Estimated by a model fitted to DFT

bixbyite In2O3, nearest-neighbour pair of the In vacancy and one Ca atom in place of a host In atom by ML-predicted HSE06 -> complex binding energy, Ca_In(0) + v_In(+1) → Ca_In–v_In(+1) 1.57 eV
TiO2, Al on interstitial sites with charge +1, anatase by surrogate r2SCAN -> migration enthalpy 1.26 eV
germanium, N occupying one Ge site in the first coordination shell of Cl substituting for Ge by surrogate HSE06 (remark: shallow levels aren't counted) -> ε(+2/+1) referenced to the valence band edge 0.44 eV
zinc-blende GaAs, Ba_Ga-Cr_i complex by ML-HSE06 (remark: shallow levels aren't counted) -> 0/-1 thermodynamic level (from VBM) 1.29 eV
rutile SnO2 (P42/mnm), nearest-neighbor pair of Zr replacing a Sn atom and an As atom occupying a Sn site by estimated HSE06 -> binding energy (positive if they attract) (Fermi level at the conduction band's bottom) 0.31 eV
wurtzite GaN, first-neighbour pair formed by a single F atom replacing N and a single P atom replacing Ga by ML-predicted HSE06 -> pair binding energy at total charge +4 -1.99 eV
diamond (C), nearest-neighbour configuration of interstitial C and substitutional Pd on the C site by estimated HSE06 -> binding energy for Pd_C(+1) + C_i(0) → Pd_C–C_i(+1) 4.23 eV
SrTiO3 (I4/mcm), interstitial Mo atom in charge state +2, tetragonal by ML-predicted HSE06 -> energy barrier for diffusion (excluding formation) 1.78 eV
HfO2, Br_O bound to a nearest-neighbour O vacancy with charge +1, polar orthorhombic by ML-predicted HSE06 -> energy barrier for diffusion (excluding formation) 3.32 eV
Ga2O3 (C2/m), Sb(i) in the +1 charge state, β-phase by ML-r2SCAN -> energy barrier for diffusion (excluding formation) 0.56 eV
β-Si3N4, +2 state of interstitial Zn atoms by surrogate HSE06 -> energy barrier for diffusion (excluding formation) 0.09 eV
diamond cubic silicon, pair made of an interstitial vanadium atom and Zn at a substitutional site by ML-estimated HSE -> association energy (> 0 is attractive) for Zn_Si[-] + vanadium_i[+] ⇌ (Zn_Si–vanadium_i)[0] 1.96 eV